Estimates for ideal, clean interfaces

{"compound": "monoclinic SrAl4O7 (100) on top of tetragonal InPS4 (100)", "method": "surrogate r2SCAN+rVV10", "work of interfacial separation [J/m^2]": 0.7}